formula  symmetry  system  functional  result
VNi4O8  R-3m  at 300 K  ML-r2SCAN+U  percentage contribution of four-phonon processes to the scattering of heat-carrying phonons 3.27
SrSb2F2  #166  -  ML-vdW-DF-cx  volume per atom 23.4 Å3/atom